Estimated by a model fitted to DFT

A pair made of Cu in an interstitial position and Cr in an interstitial position in ZnTe in F-43m was studied in surrogate DFT-HSE06, where its binding energy for Fermi level in the middle of the gap (positive if bound) equals 0.35 eV. Within surrogate DFT-HSE06, a pair made of substitutional Sn on the Al site and substitutional Sb on the Al site in wurtzite AlN is found to have a binding energy for neutral defects (positive if bound) of 0.63 eV. Within ML-predicted DFT-HSE06, Nb on Zr's site next to Ti on Zr's site in monoclinic ZrO2 in P21/c is found to have a binding energy for Nb_Zr^0 + Ti_Zr^-1 -> (Nb_Zr-Ti_Zr)^-1 (positive if bound) of 0.07 eV. Within ML-estimated DFT-HSE06, a pair made of substitutional Hf on the Al site and substitutional Ca on the Al site in θ-Al2O3 in C2/m is found to have a binding energy for Ca_Al^+1 + Hf_Al^+1 -> (Ca_Al-Hf_Al)^+2 (positive if bound) of -0.1 eV. Within ML-estimated DFT-HSE06, a pair made of substitutional Mo on the B site and substitutional Be on the B site in hexagonal BN is found to have a binding energy for Be_B^-1 + Mo_B^0 -> (Be_B-Mo_B)^-1 (positive if bound) of 0.41 eV. A pair made of Cr in an interstitial position and substitutional Se on the Si site in zincblende SiGe (ordered mixed crystal) was studied in estimated DFT-HSE06, where its binding energy for Se_Si^0 + Cr_i^0 -> (Se_Si-Cr_i)^0 (positive if bound) equals 0.76 eV. Within ML-DFT-HSE06, a pair made of Ni in an interstitial position and N in an interstitial position in Si-I (remark: shallow levels aren't counted) is found to have a trap level Et − Ev (-1/0) of 0.76 eV. A pair made of substitutional Mo on the Ga site and substitutional Cl on the O site in beta-Ga2O3 was studied in surrogate DFT-HSE06, where its binding energy for Fermi level at the conduction band minimum (positive if bound) equals 0.02 eV. A pair made of a vacant Zn site and substitutional Te on the O site in InGaZnO4 in P2/m (ordered mixed crystal) was studied in estimated DFT-HSE06 (remark: shallow levels aren't counted), where its trap level Et − Ev (-2/0) equals 2.41 eV. Within surrogate DFT-HSE06, Ba on Hf's site next to interstitial F in HfO2 in Pca21 is found to have a binding energy for neutral defects (positive if bound) of 1.35 eV. As on O's site next to W on Sn's site in α-SnO in P4/nmm was studied in ML-predicted DFT-HSE06, where its binding energy for neutral defects (positive if bound) equals 1.33 eV. Migration of the Li_Y–Vac_Y pair in YOF in R-3m (rhombohedral, q=-5) was studied in ML-predicted DFT-r2SCAN, where its migration barrier equals 2.36 eV. Migration of the C_P–Vac_P pair in GaP in F-43m (zinc-blende, q=0) was studied in ML-predicted DFT-r2SCAN, where its migration barrier equals 2.62 eV. A pair made of substitutional Se on the Si site and substitutional Se on the C site in 4H-SiC was studied in ML-DFT-HSE06 (remark: shallow levels aren't counted), where its trap level Et − Ev (+1/+2) equals 2.21 eV. Within ML-predicted DFT-HSE06, a pair made of substitutional Na on the Sn site and substitutional Ga on the Sn site in tetragonal rutile SnO2 (remark: shallow levels aren't counted) is found to have a trap level Et − Ev (0/+1) of 0.43 eV. A pair made of Be in an interstitial position and a B substitutional in alpha-Ge was studied in estimated DFT-HSE06 (remark: shallow levels aren't counted), where its trap level Et − Ev (-1/+1) equals 0.56 eV.